A fitted model's guesses for real and hypothetical materials (not simulated directly).

- KMgPO4 (P-4m2, #115): ML-DFT (r2SCAN) static dielectric constant ε0 5.7